formula	symmetry	case	theory	remark	result
interface of BaZr0.75Ti0.25O3 with AgNb0.75Sb0.25O3 (substrate: SrTiO3(001))	-	-	an ML model of a dielectric-dependent hybrid + spin-orbit coupling	this method failed a lab check	hole barrier from the first layer into the second -0.73 eV
1L WSe2 contacted by TiN(110)	-	-	ML-r2SCAN+rVV10 with HSE06 band edges	this method failed a lab check	electron barrier 0.41 eV
monoclinic Sc4Hf3S12	C2/m, no. 12	-	ML-r2SCAN+D4	-	shear modulus 26.5 GPa
triclinic SrNi2MgF8	P-1, no. 2	-	ML-DFT (r2SCAN)	-	mean electron mass 11.9 electron masses
CaLaAl3O7	Cmm2	-	ML-DFT (r2SCAN)	-	static permittivity 12.0
NbNi6Pt10	Fm-3m	neutral Nb vacancy, Nb-rich	ML-DFT (r2SCAN)	-	defect formation energy 3.58 eV
triclinic S14H13N5O5	P-1, no. 2	-	ML-r2SCAN+rVV10	-	mean electron mass 6.5 electron masses
hexagonal KPbAs	P63mc, no. 186	-	ML-hybrid DFT (HSE06)	-	predicted band gap 0.69 eV
rhombohedral IrPd	R-3m, no. 166	(0001) facet	ML-DFT (r2SCAN)	-	adsorption energy of OOH by r2SCAN 3.85 eV
monoclinic Ba2N2S	C2/c, no. 15	-	ML-DFT (r2SCAN)	-	electronic permittivity 6.50
In3Ti2N5	I4/mmm	-	ML-DFT (r2SCAN)	-	predicted band gap 0.00 eV
MgO(100) deposited on CdTe(110)	-	-	ML-r2SCAN+rVV10 with HSE06 band edges	-	valence offset (film less substrate) -1.07 eV
1L HfS2 contacted by PtTe	-	-	ML-r2SCAN+rVV10	-	unrelaxed work of separation 0.28 J/m²
orthorhombic Sr2CaWO6	Immm, no. 71	-	ML-DFT (r2SCAN)	-	mean electron mass 1.03 electron masses
Ba3Ag/a-ZrO2 gate stack	-	-	ML-DFT (r2SCAN)	a learned potential made the glass; this method failed a lab check	effective work function 3.54 eV
tetragonal PdCu	P4/mmm, no. 123	(101) facet	an ML model of the study of adsorption in HSE06+D4 (starting from r2SCAN's structures)	-	adsorption energy of H by HSE06+D4 -0.63 eV
monoclinic Ta6Ni3Pd5Se4S12	P21, no. 4	-	ML-DFT (r2SCAN)	-	shear modulus 29.4 GPa
tetragonal Sr2CaGaN3	P4/mmm, no. 123	neutral strontium vacancy, Sr-rich limit	ML-DFT (r2SCAN)	-	defect formation energy 4.43 eV
tetragonal ThHf3Ru4	P4/mmm, no. 123	-	ML-DFT (r2SCAN)	-	predicted band gap 0.00 eV
interface of NaTa0.75Nb0.25O3 with KNbO3 (substrate: PbSnO3(001))	-	-	an ML model of a dielectric-dependent hybrid + spin-orbit coupling	this method failed a lab check	electron barrier from the first layer into the second -0.67 eV
monoclinic Ca2Hf3Hg2C11	C2/m, no. 12	(113) facet	ML-DFT (r2SCAN)	-	work function 3.37 eV
Ga2O3(010) (β-gallia type)–Os(0001) interface	-	-	ML-r2SCAN+rVV10	this method failed a lab check	work of separation 2.41 J/m²
rhombohedral Nb2FeCoSnSb	R3m, no. 160	niobium vacancy diffusion, ion charge: 2, path: the easiest	ML-HSE06 on a learned potential's paths	-	migration barrier 2.41 eV
Zr5Pb3Se	P63/mcm	-	ML-DFT-PBEsol	-	energy of formation -0.67 eV per atom
CsNiS	C2/m	-	ML-r2SCAN+rVV10	-	predicted band gap 0.05 eV
orthorhombic Mg2AsN3	Cmc21, no. 36	-	ML-DFT (r2SCAN)	-	mean lattice thermal conductivity with one isotope of each element at 300 K by the Boltzmann equation in r2SCAN 44 W/(m K)
monoclinic Hf14V7Ga15Fe2Si	C2/m, no. 12	(010) facet	ML-DFT (r2SCAN)	-	work function 4.35 eV
orthorhombic ScZn4Ge2	Pnma, no. 62	-	ML-DFT (r2SCAN)	-	shear modulus 35.3 GPa
C49-TiSi2 on β-Ga2O3(001)	-	-	ML-DFT (r2SCAN)	-	interface energy -0.74 J/m²
rhombohedral ScAl3Si3S12	R3c, no. 161	-	ML-DFT (r2SCAN)	-	mean electron mass 2.04 electron masses
Sc4NiIn12	Im-3m	-	ML-DFT (r2SCAN)	-	plasma frequency 3.14 eV
tetragonal Ca2Co4InSb3	P-4m2, no. 115	-	ML-DFT (r2SCAN)	-	plasma frequency 2.08 eV